Estimated by a model fitted to DFT

- ferroelectric orthorhombic HfO2, Ti on Hf's site next to W on Hf's site: ML-HSE06 (remark: shallow levels aren't counted) +3/+2 level relative to the VBM 0.25 eV